Machine-learning estimates, not calculations

HfO2 (Pca21), B on Hf's site next to O on Hf's site
functional: ML-predicted HSE06
charge-conserving binding energy for B_Hf(-3) + O_Hf(-5) → B_Hf–O_Hf(-8): -0.54 eV